# Neural-network predictions for known or invented materials (not calculations)

Task: estimate the ML-r²SCAN result for LaGa₂AlO₆ (C2/c).
Answer: single-crystal elastic constant C33 265 GPa

Task: estimate the ML-r2SCAN+U result for Ca₅NbCrCu₉O₁₈ (P3).
Answer: single-crystal elastic constant C33 200 GPa